Throughout this document, values are a machine-learned model's estimates of what the named functional would produce, not calculations or measurements. Some random noise has been added.

For the complex formed when interstitial Ru joins a single Bi2V defect in diamond cubic Si (Fd-3m), ML-HSE06 hybrid DFT gives the attachment energy (one extra neutral interstitial joining a neutral cluster, positive if bound) as about 2.2 eV.
In this work, the work of separation (relaxed, with the impurity staying on whichever surface gives the lower energy) for the Tl(0001)/B-terminated W2B(001) junction incorporating 6.5 atoms/nm² of O (remark: this method has passed no lab check, and failed one on pairs that react) at the ML-r²SCAN+rVV10 level is 1.0 J m⁻².
For Se_Ge-W_i in diamond-cubic Ge (Fd-3m, No. 227), the pair binding energy (positive = bound) for neutral pair from neutral constituents expected from ML-HSE06 hybrid DFT is about 1.0 eV.
Density functional theory with ML-r²SCAN+rVV10 puts the film-substrate work of separation (including relaxation, with the impurity remaining on the surface where it is more stable) for a film of Ag(111) on LaAlO3(10-14) with 12.3 atoms of Mg per square nanometre at the interface (remark: this method failed a lab check: a work of adhesion's change between two substrates) at 1.4 J m⁻².
We report the ML-r2SCAN meta-GGA dopant segregation energy (best interface site relative to the semiconductor interior, negative if the interface is preferred) for V3Si (A15) on Ge(100) with a single Hf interstitial at the interface (remark: an idealized interface) as -3.7 eV.
Applied to As at a site normally held by Si at the interface of Si(100) with an overlayer of amorphous HfSiO4 (remark: an idealized interface; a learned potential made the glass), ML-r2SCAN meta-GGA gives the segregation energy per atom (most stable interface position minus a position inside the semiconductor) as -0.6 eV.
Applied to an interstitial Zn atom at the interface of WSi2 on Si(100) (remark: an idealized interface), ML-r2SCAN meta-GGA gives the interface segregation energy as about -2.23 eV.
For C on Ge's site next to Y on Si's site in zinc-blende SiGe (F-43m, an ordered alloy), the binding energy (positive if they attract) (between neutral defects) expected from ML-HSE06 hybrid DFT is 1.96 eV.
What does ML-HSE06 hybrid DFT give for the pair binding energy (positive if bound) for neutral pair from neutral constituents of a defect pair of Cu replacing Si and an interstitial Nb atom (Cu_{Si}–Nb_{i}) in zinc blende silicon carbide? 6.0 eV.
If ML-r2SCAN meta-GGA is used for an interstitial Ta atom at the interface of PdCoO2 (delafossite) on Si(111) (remark: an idealized interface), the resulting interface segregation energy (lowest-energy interface site minus semiconductor bulk site) is about -2.1 eV.
Estimated pair binding energy for neutral defects (energy released on pairing) for Naᵢ-Nbᵢ in C (#227) (ML-HSE06 hybrid DFT): 4.8 eV.
